Rough figures, taken from calculations and perturbed at random

monoclinic ZrO2 (space group P21/c), Ca on Zr's site next to Mg on Zr's site | approximate HSE (remark: the host may rearrange around Ca_Zr–Mg_Zr(0); the host may rearrange around Ca_Zr(0)) | association energy (energy released on pairing) for neutral pair from neutral constituents 1.01 eV